Approximate values from a learned model for possibly hypothetical materials

[ML-r2SCAN+rVV10 shifted to the HSE06 gap] plutonium tetrachloride [C2/m]: static refractive index n(0) = 2.0
[ML-r2SCAN+rVV10 shifted to the HSE06 gap] CaTcO4I [C2/m]: static refractive index n(0) = 2.1
[ML-r2SCAN shifted to the HSE06 gap] BaSrCuO3 [Cmcm]: static refractive index n(0) = 2.0
[ML-r2SCAN shifted to the HSE06 gap] Sc2TiO5 [C2]: static refractive index n(0) = 2.0
[ML-r2SCAN+rVV10 shifted to the HSE06 gap] LiAsTeO6 [P63/m]: static refractive index n(0) = 1.9
[ML-r2SCAN+rVV10 shifted to the HSE06 gap] TiO(NO3)2 [C2/c]: static refractive index n(0) = 1.9
[ML-r2SCAN+rVV10 shifted to the HSE06 gap] Sr7CaAs8Se3S21 [P-1]: static refractive index n(0) = 2.4
[ML-r2SCAN shifted to the HSE06 gap] CaMn2O5 [P-1]: static refractive index n(0) = 2.3